All results below come from a machine-learned surrogate that estimates what the named method would give; none is a calculation or measurement. Some random noise has been added.

Checked the ML-predicted HSE06 pair binding energy (energy of the isolated neutral defects minus that of the neutral pair) for SiGe (F-43m) containing Fe at an interstitial site and a single Fe interstitial as nearest neighbours and got about 1.1 eV.
In the case of CoSi2(110) (fluorite structure) covered first with 7.5 atoms/nm² of C and then with Sn(100) (remark: this method has passed no lab check, and failed one on pairs that react), the work of separation (relaxed separated slabs minus the joined interface, per unit area, with the impurity on its preferred side) from ML-predicted r2SCAN+rVV10 is 1.4 J/m2.
For the total complex binding energy (summed formation energies of the neutral constituents minus that of the neutral cluster) of a complex of one vacancy and two Mg and two Al on adjoining lattice sites in Si (Fd-3m), ML-predicted HSE06 yields about 5.3 eV.
In the ML-predicted HSE06 description of a single Be4V defect in Ge (Fd-3m) with the Cu_i defect attached (remark: all defects neutral), the incremental interstitial binding energy is 1.78 eV.
For reference, the ML-predicted HSE06 binding energy (drop in energy from two distant neutral defects to one neutral pair) for the N interstitial paired with one N atom in an interstitial position at nearest-neighbour distance in germanium is 1.84 eV.
At the ML-predicted r2SCAN level, the interfacial segregation energy for Sb on Ge(001) with the Pd_i defect at the interface (remark: an idealized interface) is about -0.8 eV.
According to ML-predicted r2SCAN, the interfacial work of separation for TiAl(101) in contact with ZrO2(210) (polar orthorhombic hafnia structure) across an interface containing a sheet density of 9.5e14 S atoms per cm² (remark: not checked against measurements) equals 0.5 J/m2.
The association energy (energy released on pairing, with all species neutral) obtained with ML-predicted HSE06 for the Cr_Ga substitutional defect with an empty As lattice site as its nearest neighbour in zinc-blende GaAs is 0.20 eV.
Modelling the Cu(001)/ZrO2-ended BaZrO3(001) (cubic perovskite structure) interface with 3.4 atoms/nm² of C (remark: this method failed a lab check: a work of adhesion's change between two substrates) with ML-predicted r2SCAN+rVV10, one finds that the work of separation (relaxed, with the impurity staying on whichever surface gives the lower energy) is about 1.1 J/m2.
Density functional theory with ML-predicted HSE06 puts the defect-pair binding energy for the nearest-neighbour pair of Sb substituting for O and interstitial Cr in InGaZnO4 (remark: all defects neutral) at about 2.34 eV.
The value we adopt for the ML-predicted HSE06 interstitial trapping energy (energy before capture minus energy after, neutral charge states throughout) of the defect in Ge (Fd-3m) made by adding an interstitial Zn atom to the As4V cluster is 3.25 eV.
According to ML-predicted HSE06, the binding energy (neutral pair relative to its separate neutral parts, positive if bound) for Ca on the Ge sublattice with Ba substituting for Si as its nearest neighbour in SiGe equals about 2.8 eV.
